{"formula": "Mg2Y/ZnTe(001)", "xc": "ML-r²SCAN", "interface energy E_int [J/m²]": -0.90}
{"formula": "(SnO2)0.324(ZnO)0.303(SiO2)0.292(Ga2O3)0.081 glass", "xc": "ML-r²SCAN+rVV10", "remark": "a learned potential made the glass", "density [g/cm3]": 4.91}